Q: What does ML-r²SCAN+rVV10 with HSE06 band edges give for a cubic VN(100) contact on orthorhombic CaB2O4(001) (remark: this method failed a lab check)?
A: The p-type Schottky barrier height is 4.57 eV.

Q: What does ML-r²SCAN+rVV10 with HSE06 band edges give for P4/mmm CuAu(001) on Pnma MoO3(100) (remark: this method failed a lab check)?
A: The p-type Schottky barrier height is 2.99 eV.

Q: What does ML-r²SCAN+rVV10 with HSE06 band edges give for a tetragonal FePt(100) contact on trigonal SrZn2As2(10-11) (remark: this method failed a lab check)?
A: The p-type Schottky barrier height is 0.55 eV.

Q: What does ML-r²SCAN+rVV10 with HSE06 band edges give for Pm-3m YPt3(100) on P42/mnm FeF2(001) (remark: this method failed a lab check)?
A: The p-type Schottky barrier height is 1.78 eV.

Task: estimate the ML-r²SCAN+rVV10 with HSE06 band edges result for a cubic LaPd3(110) contact on orthorhombic BaBr2(100) (remark: this method failed a lab check).
Answer: p-type Schottky barrier height 3.34 eV

Q: What does ML-r²SCAN+rVV10 with HSE06 band edges give for a cubic TiN(100) contact on tetragonal ThOTe(001) (remark: this method failed a lab check)?
A: The p-type Schottky barrier height is 0.99 eV.

Q: What does ML-r²SCAN+rVV10 with HSE06 band edges give for a tetragonal Mn2Au(110) contact on SiO2(101) (I-42d) (remark: this method failed a lab check)?
A: The p-type Schottky barrier height is 4.60 eV.

Q: What does ML-r²SCAN+rVV10 with HSE06 band edges give for a tetragonal Mo2N(101) contact on PuBr3-type DyCl3(010) (remark: this method failed a lab check; 4f levels left out)?
A: The p-type Schottky barrier height is 4.41 eV.